Estimates from a network trained on simulations for materials that may not exist (not calculations)

Crystal & Symmetry & Case & Functional & Remark & Result \\
\hline
CoC$_2$O$_4$ & P2$_1$/c, #14 & As incorporated on the O sublattice, defect formation energy minimized over growth conditions & ML-r²SCAN with HSE06 band edges & further charges may be stable & formation energy with the Fermi level at midgap 3.57 eV \\
calcium scandate & Cmcm, #63 & N incorporated on the O sublattice, defect formation energy minimized over growth conditions & ML-r²SCAN with HSE06 band edges & further charges may be stable & formation energy with the Fermi level at midgap 1.60 eV \\
Mg$_3$B$_7$O$_{13}$F & R3c, #161 & Mg vacancy defect, defect formation energy minimized over growth conditions & ML-r²SCAN with HSE06 band edges & further charges may be stable & formation energy with the Fermi level at midgap 0.37 eV \\
Cd$_2$GeSiP$_4$ & I$\bar{4}$, #82 & interstitial H atom, defect formation energy minimized over growth conditions & ML-r²SCAN with HSE06 band edges & further charges may be stable & formation energy with the Fermi level at midgap 1.58 eV \\
P$_2$Te$_2$Se & R$\bar{3}$m, #166 & F incorporated on the Se sublattice, defect formation energy minimized over growth conditions & ML-r²SCAN+rVV10 with HSE06 band edges & further charges may be stable & formation energy with the Fermi level at midgap 0.79 eV \\
Al4SnSe7 & Pc & P on Se's site, in the growth that favours it most & ML-r²SCAN+rVV10 with HSE06 band edges & further charges may be stable & formation energy with the Fermi level at midgap 0.65 eV \\
Na2Tm4Al2TeS9 & C2 & C on S's site, in the growth that favours it most & ML-r²SCAN with HSE06 band edges & further charges may be stable & formation energy with the Fermi level at midgap 3.24 eV \\
Dy$_3$CuGeSe$_7$ & P6$_3$, #173 & Cl incorporated on the Se sublattice, defect formation energy minimized over growth conditions & ML-r²SCAN with HSE06 band edges & further charges may be stable & formation energy with the Fermi level at midgap 1.01 eV \\
Ca2Nb3SbO12 & P21/c & Se on Sb's site, in the growth that favours it most & ML-r²SCAN with HSE06 band edges & further charges may be stable & formation energy with the Fermi level at midgap 0.66 eV \\
Ta$_9$PO$_{25}$ & I$\bar{4}$, #82 & Ta-on-P antisite, defect formation energy minimized over growth conditions & ML-r²SCAN with HSE06 band edges & further charges may be stable & formation energy with the Fermi level at midgap 0.76 eV \\
TaNbIn$_4$O$_{11}$ & P$\bar{1}$, #2 & In vacancy defect, defect formation energy minimized over growth conditions & ML-r²SCAN with HSE06 band edges & further charges may be stable & formation energy with the Fermi level at midgap 3.35 eV \\
monoclinic Al3BiN4 & Cm, No. 8 & Sn incorporated on the Bi sublattice & an ML model of the study of a defect (r²SCAN, against HSE06's band edges) & further charges may be stable & ΔH$_f$ of the defect at E$_F$ = E$_{VBM}$ + E$_g$/2 in its most favorable growth limit 0.48 eV \\